Estimated by a model fitted to DFT

{"compound": "α-Al2O3", "system": "B_Al-Hf_Al complex", "method": "ML-estimated HSE06", "binding energy (positive if they attract) (between neutral defects) [eV]": 0.9}
{"compound": "monoclinic HfO2", "space_group": "P21/c", "system": "complex of substitutional Mg on the Hf sublattice and a Mn_i interstitial", "method": "estimated HSE06", "charge-conserving binding energy for Mg_Hf(-2) + Mn_i(+3) → Mg_Hf–Mn_i(+1) [eV]": 2.66}